These calculated values have been blurred a little, so none is exact.

The approximate DFT-HSE06 value of the dopant energy at the interface relative to that in bulk GaAs for interfacial Be occupying Al or Ga lattice sites in the AlAs/GaAs(001) heterostructure (areal density 1.56 × 10¹⁴ cm⁻²) is about 0.04 eV.
The approximate DFT-HSE06 functional places the (0/-) defect level above the top of the valence band for Ca on Al's site next to Zn on Al's site in wurtzite AlN (P63mc) at about 1.03 eV.
At the approximate DFT-r2SCAN level, the dopant energy at the interface relative to that in bulk In0.5Al0.5As for H as an interstitial at the interface of In0.5Al0.5As on In0.5Ga0.5As(001) (1.44×10¹⁴ per cm²) is -0.2 eV.
With exchange and correlation described by approximate DFT-r2SCAN, the dopant energy at the interface relative to that in bulk Si0.75Ge0.25 for the fluorine interstitial defect at the interface formed by Si0.75Ge0.25 on the (110) face of silicon (areal density 0.6 × 10¹⁴ cm⁻²) (remark: the alloy is an ordered stand-in) is about 0.00 eV.
For a pair made of germanium incorporated on the zirconium sublattice and magnesium incorporated on the zirconium sublattice in baddeleyite (O2Zr) (remark: the host may rearrange around Ge_Zr–Mg_Zr(0)), the (0/2-) defect level above the top of the valence band at the approximate DFT-HSE06 level of theory is 1.3 eV.
The short answer is that the approximate DFT-r2SCAN binding energy of the complex for (La_Zr-N_O)^{0} formed from La_Zr^{-} + N_O^{+} (> 0 is attractive) for La on Zr's site next to N on O's site in monoclinic ZrO2 (P21/c) is about 0.21 eV.
For Ga for Si in plane 4 (site 1, with 2 Ge and 2 Si as neighbours) at a contact of amorphous Ti0.50(Si,Ge)0.50 on Si0.5Ge0.5, sample 14, the approximate HSE06 + spin-orbit coupling dopant segregation energy referenced to the bulk is -0.56 eV.
In approximate DFT-r2SCAN, the (+/0) defect level above the top of the valence band associated with a pair made of calcium incorporated on the aluminum sublattice and silicon incorporated on the aluminum sublattice in corundum (Al2O3) is about -0.4 eV.
The table lists the approximate r2SCAN+rVV10 with HSE06 band edges electron Schottky barrier for Pmmn CuTe(001) on I4/mmm Ba2ZrS4(001) (remark: this method failed a lab check: a barrier's change between two metals on one substrate) as 1.2 eV.
Within approximate DFT-r2SCAN, the upper-bound estimate of the three-dimensional migration energy barrier for V_Ti-mediated Zr_Ti diffusion in O2Ti (P42/mnm, no. 136, rutile, charge state -4) comes to 3.37 eV.
We report the approximate DFT-HSE06 (+/0) defect level below the bottom of the conduction band for a pair made of nitrogen incorporated on the oxygen sublattice and nitrogen incorporated on the oxygen sublattice in low quartz (O2Si) (remark: the host may rearrange around N_O–N_O(0); N_O–N_O(0) may not be converged) as about 5.84 eV.
We report the approximate PBE0 (0/2-) defect level above the top of the valence band for Ge on La's site next to Ge on La's site in hexagonal La2O3 (P-3m1) as about 3.5 eV.
If you need the dopant energy at the interface relative to that in bulk Al0.25Ga0.75As for interfacial Si occupying Al or Ga lattice sites in the Al0.25Ga0.75As/GaAs(001) heterostructure (areal density 1.56 × 10¹⁴ cm⁻²), approximate DFT-HSE06 gives about -0.04 eV.
As for the MoO2 (100) [P42/mnm]/Cr2O3 (01-12) [R-3c] interface (remark: this method failed a lab check: a barrier's change between two metals on one substrate), the electron Schottky barrier with approximate r2SCAN+rVV10 with HSE06 band edges comes out at about 1.64 eV.
